Estimated by a model fitted to DFT

Q: What does ML-estimated r²SCAN+rVV10 give for the orthorhombic Cu2ZnSiS4(010)/cubic spinel ZnAl2S4(111) interface?
A: The work of separation per unit area is 0.9 J m-2.

Q: What does ML-estimated r²SCAN+rVV10 give for the hexagonal Mg(0001)/cubic TbHg(111) interface?
A: The work of separation per unit area is 1.6 J m-2.

Task: estimate the ML-estimated r²SCAN+rVV10 result for the orthorhombic Cr3C2(001)/orthorhombic YSi(111) interface.
Answer: work of separation per unit area 3.4 J m-2

Q: What does ML-estimated r²SCAN+rVV10 give for the tetragonal NbPd3(001)/D03 LaMg3(100) interface?
A: The work of separation per unit area is 2.9 J m-2.

Task: estimate the ML-estimated r²SCAN+rVV10 result for Cmcm CaAg(010) on Fm-3m Ir(111).
Answer: work of separation per unit area 2.9 J m-2

Q: What does ML-estimated r²SCAN+rVV10 give for the cubic TmAu(100)/cubic ScAl3(111) interface?
A: The work of separation per unit area is 2.6 J m-2.

Q: What does ML-estimated r²SCAN+rVV10 give for Fm-3m NiSi2(110) on Pm-3m RuAl(110)?
A: The work of separation per unit area is 3.9 J m-2.

Q: What does ML-estimated r²SCAN+rVV10 give for the cubic Fe(110)/orthorhombic BaAg2(011) interface?
A: The work of separation per unit area is 1.9 J m-2.

Task: estimate the ML-estimated r²SCAN+rVV10 result for the Rh(111)/anti-anatase-type Mo2N(001) interface (remark: this method has passed no lab check, and failed one on pairs that react).
Answer: interface separation energy 4.1 J m-2

Task: estimate the ML-estimated r²SCAN+rVV10 result for the orthorhombic BaAg2(011)/tetragonal MoO2(101) interface.
Answer: work of separation per unit area 1.6 J m-2

Task: estimate the ML-estimated r²SCAN+rVV10 result for Fd-3m ScNi2(100) on Pm-3n Mo3Ge(100).
Answer: work of separation per unit area 4.8 J m-2

Q: What does ML-estimated r²SCAN+rVV10 give for the tetragonal Ni3P(110)/cubic PdCu3(110) interface?
A: The work of separation per unit area is 2.9 J m-2.

Task: estimate the ML-estimated r²SCAN+rVV10 result for the cubic ZnS(100)/cubic Cs2TeCl6(100) interface.
Answer: work of separation per unit area 0.3 J m-2

Task: estimate the ML-estimated r²SCAN+rVV10 result for the body-centered cubic Nb(110)/trigonal Zr5Te6(10-10) interface.
Answer: work of separation per unit area 2.6 J m-2

Task: estimate the ML-estimated r²SCAN+rVV10 result for the hexagonal Nb2GaC(0001)/rhombohedral B13C2(01-15) interface.
Answer: work of separation per unit area 4.6 J m-2

Task: estimate the ML-estimated r²SCAN+rVV10 result for the CsCl-type ErMg(100)/tetragonal NbP(001) interface.
Answer: work of separation per unit area 3.3 J m-2

Task: estimate the ML-estimated r²SCAN+rVV10 result for I-42m Ag2ZnSnS4(001) on P42/nmc ZrO2(001).
Answer: work of separation per unit area 0.4 J m-2

Task: estimate the ML-estimated r²SCAN+rVV10 result for I4/mmm Pt2Si(112) on I4/mmm NbGa3(101).
Answer: work of separation per unit area 2.9 J m-2

Task: estimate the ML-estimated r²SCAN+rVV10 result for the tetragonal TaO2(110)/hexagonal WC(10-11) interface.
Answer: work of separation per unit area 2.4 J m-2

Q: What does ML-estimated r²SCAN+rVV10 give for the rhombohedral B(11-20)/tetragonal PrOI(001) interface?
A: The work of separation per unit area is 0.3 J m-2.

Task: estimate the ML-estimated r²SCAN+rVV10 result for the tetragonal ScVO4(101)/tetragonal BaMoO4(001) interface.
Answer: work of separation per unit area 1 J m-2

Q: What does ML-estimated r²SCAN+rVV10 give for the orthorhombic SrHfO3(010)/t-HfO2(001) interface?
A: The work of separation per unit area is 1.9 J m-2.

Q: What does ML-estimated r²SCAN+rVV10 give for the hexagonal BeO(10-10)/tetragonal SrMoO4(001) interface?
A: The work of separation per unit area is 0.7 J m-2.

Q: What does ML-estimated r²SCAN+rVV10 give for the Ni(001)/rock salt-type NbC(001) interface (remark: this method has passed no lab check, and failed one on pairs that react)?
A: The interface separation energy is 3.4 J m-2.

Task: estimate the ML-estimated r²SCAN+rVV10 result for the cubic HfC(100)/cubic LaPd3(110) interface.
Answer: work of separation per unit area 2.5 J m-2

Q: What does ML-estimated r²SCAN+rVV10 give for the rhombohedral TlBiS2(10-14)/orthorhombic LaYO3(100) interface?
A: The work of separation per unit area is 1 J m-2.

Task: estimate the ML-estimated r²SCAN+rVV10 result for the Ce(111)/Ti-terminated 211 MAX-type Ti2AlC(0001) interface (remark: this method has passed no lab check, and failed one on pairs that react).
Answer: interface separation energy 3 J m-2

Task: estimate the ML-estimated r²SCAN+rVV10 result for the Pb(001)/scheelite-type PbWO4(101) interface (remark: this method failed a lab check: a work of adhesion's change between two substrates).
Answer: interface separation energy 0.4 J m-2

Task: estimate the ML-estimated r²SCAN+rVV10 result for the antifluorite Rh2P(100)/orthorhombic Ca2Si(001) interface (remark: this method failed a lab check: work of separation).
Answer: work of separation per unit area 3.4 J m-2

Task: estimate the ML-estimated r²SCAN+rVV10 result for P6/mmm AlB2(10-12) on F-43m HfPdSn(110) (remark: this method failed a lab check: work of separation).
Answer: work of separation per unit area 2.8 J m-2

Task: estimate the ML-estimated r²SCAN+rVV10 result for the NaCl-type GdSb(100)/hexagonal Ru(0001) interface.
Answer: work of separation per unit area 2.9 J m-2

Q: What does ML-estimated r²SCAN+rVV10 give for the pyrochlore Bi2Ir2O7(111)/cubic Rb2O(111) interface (remark: this method failed a lab check: work of separation)?
A: The work of separation per unit area is 0.8 J m-2.